Sr3Sn2O7(100)/Ag2SiO3(010) junction
functional: ML-r²SCAN+rVV10 with HSE06 band edges
valence offset (film less substrate): -0.68 eV

Ga2 O7 Zr2 (C2/m)
functional: ML-HSE06
estimated band gap: 5.59 eV